Predictions of a model fitted to DFT for known or invented materials (not first-principles results)

P42/mmc PtS(101) on Fm-3m YN(100) by ML-r2SCAN+rVV10 (remark: this method failed a lab check) → work of separation 1.35 J m⁻²
Fm-3m LiCl(100) on Pnma LaYO3(110) by ML-r2SCAN+rVV10 (remark: this method failed a lab check) → work of separation 0.78 J m⁻²
P-3m1 SrMg2Bi2(10-11) on Fd-3m MgSc2S4(110) by ML-r2SCAN+rVV10 (remark: this method failed a lab check) → work of separation 0.70 J m⁻²
P4/mmm TiAl(101) on R-3c CaCO3(10-14) by ML-r2SCAN+rVV10 (remark: this method failed a lab check) → work of separation 0.88 J m⁻²
R-3c LaAlO3(01-12) on C2/m Ga2O3(100) by ML-r2SCAN+rVV10 (remark: this method failed a lab check) → work of separation 1.25 J m⁻²
AlGaAs₂ (001) [zincblende (100)]/InS (100) stack, lattice match 3 by ML-r2SCAN+rVV10 (remark: this method failed a lab check) → work of separation 0.54 J m⁻²
LiPd (10-10)/SrCO₃ (101) stack by ML-r2SCAN+rVV10 (remark: this method failed a lab check) → work of separation 0.72 J m⁻²
Cu (111)/CdSnAs₂ (110) stack by ML-r2SCAN+rVV10 (remark: this method failed a lab check) → work of separation 1.68 J m⁻²
P-31m BaSb2O6(10-12) on R-3m BaGeF6(10-10) by ML-r2SCAN+rVV10 (remark: this method failed a lab check) → work of separation 0.62 J m⁻²
Pt (111)/As₂Te₃ (001) stack, lattice match 2 by ML-r2SCAN+rVV10 (remark: this method failed a lab check) → work of separation 2.06 J m⁻²
Pa (110)/PbO (100) stack by ML-r2SCAN+rVV10 (remark: this method failed a lab check) → work of separation 0.70 J m⁻²
Pnma Li3PO4(101) on Pca21 HfO2(100) by ML-r2SCAN+rVV10 (remark: this method failed a lab check) → work of separation 1.16 J m⁻²
Fm-3m NbN(100) on I4/mmm Ca4P2O(001) by ML-r2SCAN+rVV10 (remark: this method failed a lab check) → work of separation 0.96 J m⁻²
ScSe (100)/Bi₂TeO₆ (010) stack by ML-r2SCAN+rVV10 (remark: this method failed a lab check) → work of separation 3.25 J m⁻²
KCl (100)/CuInO₂ (11-20) stack by ML-r2SCAN+rVV10 (remark: this method failed a lab check) → work of separation 0.57 J m⁻²
ZnF₂ (101)/BaCu₂Se₂ (100) stack by ML-r2SCAN+rVV10 (remark: this method failed a lab check) → work of separation 0.88 J m⁻²
BiTi₈O₇ (010)/PtGe (001) stack, lattice match 2 by ML-r2SCAN+rVV10 (remark: this method failed a lab check) → work of separation 1.71 J m⁻²
P42/mnm ZnF2(110) on Pm-3m Ca3SnO(100), fit 3 by ML-r2SCAN+rVV10 (remark: this method failed a lab check) → work of separation 1.54 J m⁻²
Ge₂Sb₂Te₅ (0001)/cubic C (111) stack, lattice match 3 by ML-r2SCAN+rVV10 (remark: this method failed a lab check) → work of separation 1.78 J m⁻²
HoRh (100)/LaAsTe (101) stack by ML-r2SCAN+rVV10 (remark: this method failed a lab check) → work of separation 2.27 J m⁻²
R-3m PdCoO2(0001) on Im-3m Mo(110) by ML-r2SCAN+rVV10 (remark: this method failed a lab check) → work of separation 5.73 J m⁻²
LaMg₃ (110)/Cu (111) stack by ML-r2SCAN+rVV10 (remark: this method failed a lab check) → work of separation 2.56 J m⁻²
Cmc21 Al4CO4(110) on F-43m CdTe(111)B by ML-r2SCAN+rVV10 (remark: this method failed a lab check) → work of separation 0.82 J m⁻²
Pt₂B (0001)/Ca₃GeO (110) stack by ML-r2SCAN+rVV10 (remark: this method failed a lab check) → work of separation 2.62 J m⁻²